Rough figures, taken from calculations and perturbed at random

approximate HSE06 hybrid DFT predicts that a pair made of the O self-interstitial and substitutional Zr on the Hf site in monoclinic hafnium oxide (P2_1/c) has a (2-/0) level relative to the valence band maximum of 2.82 eV.
approximate HSE06 hybrid DFT predicts that a pair made of the O self-interstitial and substitutional Cl on the O site in alpha-alumina has a binding energy for Cl_O^{+} + O_i^{0} -> (Cl_O–O_i)^{+} (positive = bound) of 0.4 eV.